Machine-learning estimates, not calculations

At the estimated HSE level, Mg_In-La_In in cubic In2O3 shows a pairing energy (La_In⁰ + Mg_In⁻¹ -> (La_In-Mg_In)⁻¹, positive = bound) of 0.09 eV.

At the surrogate HSE level, O_i-As_In in monoclinic InGaZnO4 in P2/m (alloy in an ordered configuration) (remark: shallow levels aren't counted) shows a (+2/0) defect level above the top of the valence band of 1.81 eV.

According to ML-predicted HSE, Mo_Al-Cl_O in alpha-Al2O3 (remark: shallow levels aren't counted) has a (+4/+3) defect level above the top of the valence band of 1.25 eV.

At the estimated HSE level, O_i-Sc_In in CuAu-I ordered InGaAs2 (alloy in an ordered configuration) shows a pairing energy (neutral defects, positive = bound) of 0.38 eV.

According to surrogate HSE, Na_i-Va_Ge in rutile GeO2 has a pairing energy (neutral defects, positive = bound) of 4.05 eV.

According to surrogate HSE, B on Al's site next to interstitial O in wurtzite AlN in P63mc has a pairing energy (neutral defects, positive = bound) of 0.98 eV.

At the ML-estimated r²SCAN level, migration of the ruthenium interstitial in wurtzite BeO in P63mc (neutral charge state) shows a migration barrier of 0.99 eV.

At the ML-estimated HSE level, Sb_Sn-C_O in rutile SnO2 shows a pairing energy (C_O⁺² + Sb_Sn⁺¹ -> (C_O-Sb_Sn)⁺³, positive = bound) of -0.41 eV.